thallium iodide (001) deposited on dysprosium oxide (110) by ML-r2SCAN+rVV10 with HSE06 band edges (remark: 4f levels left out) → valence-band edge of TlI above that of Dy₂O₃ 1.56 eV
Pm-3n Mo3Ga(100) on R-3 CaPtF6(01-12) by ML-r2SCAN+rVV10 with HSE06 band edges (remark: this method failed a lab check) → electron Schottky barrier 1.15 eV
Sr₂Mg₂Ni₁₅ (R3̄m, no. 166) by ML-r2SCAN → Drude plasma frequency 3.04 eV
TlMnSbI₆ (C2, no. 5) by ML-r2SCAN+U+rVV10 → effective mass (holes) 1.30 mₑ